A fitted model's guesses for known or invented materials (not first-principles results):

* BaMn(SO₄)₂ (space group R3̄, #148): ML-r²SCAN+U formation energy per atom -2.15 eV atom⁻¹
* HfNbTe₄ (space group P2/m, #10): ML-r2SCAN meta-GGA formation energy per atom -0.72 eV atom⁻¹
* LuZr₆VO₁₆ (space group P1, #1): ML-r2SCAN meta-GGA formation energy per atom -3.55 eV atom⁻¹
* CdGaSbSe (space group Pca2₁, #29): ML-r²SCAN+rVV10 formation energy per atom -0.44 eV atom⁻¹
* Pd3Te2O8 (space group C2/m): ML-HSE06 hybrid DFT formation energy per atom -0.59 eV atom⁻¹
* LuFeAl2 (space group Cmcm): ML-r2SCAN meta-GGA formation energy per atom -0.32 eV atom⁻¹
* CaZrO3 (space group R-3): ML-r2SCAN meta-GGA formation energy per atom -3.58 eV atom⁻¹
* Ba₃Cu₈Sb₉Te₄P₂ (space group C2/c, #15): ML-r²SCAN+rVV10 formation energy per atom -0.41 eV atom⁻¹
* BaSrY₂NiAu₄S₈ (space group P1̄, #2): ML-r2SCAN meta-GGA formation energy per atom -1.33 eV atom⁻¹
* Co₅Si₂B (space group I4/mcm, #140): ML-r2SCAN meta-GGA formation energy per atom -0.25 eV atom⁻¹
* GdNb₁₅C₁₆ (space group Im3̄m, #229): ML-r2SCAN meta-GGA formation energy per atom -0.58 eV atom⁻¹
* WF₆ (space group Pnma, #62): ML-r²SCAN+rVV10 formation energy per atom -2.89 eV atom⁻¹
* C26H24CuCl6O6 (space group P-1): ML-r²SCAN+rVV10 formation energy per atom -0.27 eV atom⁻¹
* Y₂GeO (space group Cmcm, #63): ML-HSEsol formation energy per atom -2.07 eV atom⁻¹
* Ta2Ti8C7N (space group C2/m): ML-r2SCAN meta-GGA formation energy per atom -1.05 eV atom⁻¹
* LaZr7C4Sb2H4 (space group R-3m): ML-r2SCAN meta-GGA formation energy per atom -0.86 eV atom⁻¹
* beta-Li₅AlO₄: ML-r2SCAN meta-GGA formation energy per atom -2.40 eV atom⁻¹
* Ba₂PtGe (space group Cmcm, #63): ML-r2SCAN meta-GGA formation energy per atom -0.78 eV atom⁻¹
* Ga6Se (space group Cmcm): ML-r2SCAN meta-GGA formation energy per atom -0.10 eV atom⁻¹
* Y₂ScSn₂ (space group P4/mbm, #127): ML-r2SCAN meta-GGA formation energy per atom -0.79 eV atom⁻¹
* ZnMoF₆ (space group C2/m, #12): ML-r²SCAN+U+rVV10 formation energy per atom -2.65 eV atom⁻¹
* ScZnNi₂Os₂Pd₆ (space group Fm3̄m, #225): ML-r2SCAN meta-GGA formation energy per atom -0.17 eV atom⁻¹
* La₂ScN₃ (space group C2/m, #12): ML-HSE06 hybrid DFT formation energy per atom -1.43 eV atom⁻¹
* ThW₂SiC (space group Cmcm, #63): ML-r2SCAN meta-GGA formation energy per atom -0.42 eV atom⁻¹